compound; symmetry; theory; electrical resistivity at 300 K [micro-ohm cm]
SrNiGe3; I4mm; ML-r2SCAN meta-GGA; 19.5
Mg4Ag5; P63/mcm; ML-r2SCAN meta-GGA; 6.1
Ti10VC6N5; P6/mmm; ML-r2SCAN meta-GGA; 38.3
LaZr2Ir2; I4/mmm; ML-r2SCAN meta-GGA; 40.5
Pt8Si3; Pm-3m; ML-GGA-PBEsol; 44.8
Eu3Dy2Si3; Fmm2; ML-GGA-PBEsol; 119
NaHf7Sn7Rh14Pb3; Fm-3m; ML-GGA-PBEsol; 82
Sn8Sb5Pt35; P-3; ML-PBEsol with spin–orbit coupling; 58
Y3Hf2Se3; P4/nmm; ML-r2SCAN meta-GGA; 49
Hf4Zr3Ti8P3Se6; P63/mmc; ML-r2SCAN meta-GGA; 89
Fe4P3; C2/m; ML-r2SCAN meta-GGA; 93
Sr4In3Si4PdN4; R3; ML-r2SCAN meta-GGA; 49
AlZr2B2N2; R-3m; ML-GGA-PBEsol; 19.0
Sc2V4Si3C3; P2; ML-r2SCAN meta-GGA; 66
Ti4MnSi6; P-6m2; ML-r2SCAN meta-GGA; 61
Ta13V13Fe4; P-1; ML-r2SCAN meta-GGA; 66